Output of a DFT surrogate for possibly hypothetical materials

Calculations on Ta5B6 on top of 6H-SiC(000-1) with ML-r2SCAN with HSE06 band edges (remark: this method failed a lab check) yield a Schottky barrier height for electrons of 0.85 eV.